Estimated by a model fitted to DFT

α-Al2O3, interstitial Li next to interstitial Ni
functional: ML-estimated HSE06
remark: shallow levels aren't counted
+3/+2 level, VBM-referenced: 2.47 eV

4H-SiC, Hf_C-Si_C pair
functional: ML-estimated HSE06
Fermi-level-dependent binding energy at mid-gap: 0.21 eV

zinc-blende SiGe in F-43m, complex of B on the Si sublattice and an interstitial Fe atom at nearest-neighbour separation, an ordered alloy
functional: ML-predicted HSE06
remark: shallow levels aren't counted
+1/0 level, VBM-referenced: 0.01 eV

hexagonal BN, Sr at a site normally held by B and one Be atom in place of a host B atom on neighbouring sites
functional: ML-HSE06
binding energy (Fermi level at mid-gap): 0.13 eV

monoclinic hafnium(IV) oxide, vanadium in an interstitial position neighboring Sc at the Hf position
functional: ML-DFT-HSE06
association energy (isolated defects minus complex) for Sc_Hf′ + vanadium_i^••• ⇌ (Sc_Hf-vanadium_i)^••: 1.14 eV

bixbyite Sc2O3, Se on O's site next to Ta on Sc's site
functional: ML-predicted HSE06
remark: shallow levels aren't counted
thermodynamic -1/-2 level above the valence band: 5.44 eV

cubic diamond (C), Re on C's site next to Zn on C's site
functional: surrogate HSE06
pair binding energy (Re_C(+2) + Zn_C(-1) → Re_C–Zn_C(+1)): 5.26 eV

low quartz (SiO2), nearest-neighbour pair of C on the O sublattice and an interstitial Li atom
functional: ML-predicted HSE06
remark: shallow levels aren't counted
transition level above valence band (+1/0): 3.28 eV

rhombohedral LaAlO3, single Na atom replacing La immediately neighbouring N on the O sublattice
functional: ML-estimated HSE06
remark: shallow levels aren't counted
location of ε(+5/+4) above the valence band edge: 0.07 eV

hexagonal La2O3, complex of Re substituting for La and a K atom at an interstitial site
functional: surrogate HSE06
remark: shallow levels aren't counted
-2/-3 charge-state transition energy above the VBM: 4.97 eV

MgO in Fm-3m, one Cu atom in an interstitial position as a nearest neighbour of one Ti atom in place of a host Mg atom
functional: estimated HSE06
binding energy (positive if they attract) (Ti_Mg(+2) + Cu_i(+1) → Ti_Mg–Cu_i(+3)): -0.57 eV

α-GaN, Nb on Ga's site next to interstitial Mn
functional: ML-estimated HSE06
pair binding energy (Nb_Ga(+1) + Mn_i(+1) → Nb_Ga–Mn_i(+2)): 0.33 eV